Approximate values: calculated results with some random noise added.

If approximate DFT (r2SCAN) is used for the complex formed by strontium substituting for zirconium and carbon substituting for oxygen in monoclinic zirconia (P21/c, #14), the resulting lowest energy found relative to the nearest pair (charge -4, 4.52 Å apart) is about -0.7 eV.
The short answer is that the approximate DFT (r2SCAN) lowest energy found relative to the nearest pair (charge -1, 3.56 Å apart) for As on C's site next to Mg on C's site in C (Fd-3m) is about 0.81 eV.
Q: What is the approximate DFT (r2SCAN) lowest energy found relative to the nearest pair (charge 0, 3.74 Å apart) for the complex formed by sulfur substituting for nitrogen and beryllium substituting for gallium in wurtzite gallium nitride (P63mc, #186)? A: 0.75 eV.
The lowest energy found relative to the nearest pair (charge +1, 3.73 Å apart) obtained with approximate DFT (r2SCAN) for the complex formed by sulfur substituting for nitrogen and indium substituting for gallium in wurtzite gallium nitride is about -0.43 eV.
Modelling the complex formed by zirconium substituting for aluminum and chlorine substituting for oxygen in α-alumina with approximate DFT (r2SCAN), one finds that the lowest energy found relative to the nearest pair (charge +2, 3.22 Å apart) is -0.1 eV.
For the complex formed by carbon substituting for nitrogen and beryllium substituting for boron in h-boron nitride (P63/mmc, #194), the approximate DFT (r2SCAN) lowest energy found relative to the nearest pair (charge -2, 2.89 Å apart) is about -0.96 eV.
The lowest energy found relative to the nearest pair (charge 0, 5.45 Å apart) for the complex formed by a substitutional bismuth atom and a substitutional boron atom in diamond cubic silicon (Fd-3m, #227), according to approximate DFT (r2SCAN), is about 0.1 eV.
The approximate DFT (r2SCAN) prediction for the lowest energy found relative to the nearest pair (charge -2, 3.3 Å apart) of the complex formed by carbon substituting for nitrogen and aluminum substituting for silicon in β-silicon nitride is -0.89 eV.
What does approximate DFT (r2SCAN) give for the lowest energy found relative to the nearest pair (charge +3, 4.54 Å apart) of F on O's site next to a vacancy of O in bixbyite In2O3 (Ia-3)? about -0.13 eV.
[approximate DFT (r2SCAN)] The lowest energy found relative to the nearest pair (charge 0, 4.13 Å apart) for C on O's site next to a vacancy of O in bixbyite In2O3 (Ia-3) is about 1.40 eV.
In the approximate DFT (r2SCAN) description of the complex formed by nitrogen substituting for oxygen and lanthanum substituting for zirconium in zirconium silicate (ZrSiO4) (I41/amd, #141), the lowest energy found relative to the nearest pair (charge -2, 4.06 Å apart) is about -0.5 eV.
With approximate DFT (r2SCAN), the lowest energy found relative to the nearest pair (charge -1, 3.64 Å apart) for the complex formed by titanium substituting for gallium and carbon substituting for oxygen in monoclinic gallium oxide is 0.03 eV.
For Mg on Zr's site next to N on O's site in monoclinic ZrO2 (P21/c), approximate DFT (r2SCAN) gives the lowest energy found relative to the nearest pair (charge -3, 4.63 Å apart) as about -0.6 eV.
Q: What is the approximate DFT (r2SCAN) lowest energy found relative to the nearest pair (charge +1, 4.37 Å apart) for the complex formed by scandium substituting for aluminum and oxygen substituting for nitrogen in wurtzite aluminum nitride (P63mc, #186)? A: about 0.42 eV.
Our approximate DFT (r2SCAN) estimate of the lowest energy found relative to the nearest pair (charge +1, 3.87 Å apart) for Y on Ti's site next to a vacancy of O in anatase TiO2 (I41/amd) (remark: Y_Ti–v_O(+1) is lower with its parts further apart) is about 0.2 eV.
According to approximate DFT (r2SCAN), the lowest energy found relative to the nearest pair (charge 0, 4.75 Å apart) for the complex formed by fluorine substituting for oxygen and aluminum substituting for hafnium in ferroelectric orthorhombic hafnium oxide equals about 0.29 eV.
The table lists the approximate DFT (r2SCAN) lowest energy found relative to the nearest pair (charge -1, 4.7 Å apart) for B on Ga's site next to C on As's site in zinc-blende GaAs (F-43m) as -0.4 eV.
Entry for the complex formed by a substitutional gallium atom and a substitutional aluminum atom in c-silicon: approximate DFT (r2SCAN) lowest energy found relative to the nearest pair (charge -2, 4.52 Å apart) = about -0.31 eV.
